Calculated results with some random noise added

Compound & Symmetry & Case & Method & Result \\
\hline
bixbyite In2O3 & - & single Al atom replacing In paired with Al occupying one In site at nearest-neighbour distance & approximate HSE06 & location of ε(+1/0) above the valence band edge 0.73 eV \\
zinc-blende CdTe & F-43m & Te monovacancy and an empty Cd lattice site side by side & approximate HSE06 & ε(+2/0) referenced to the valence band edge 0.4 eV \\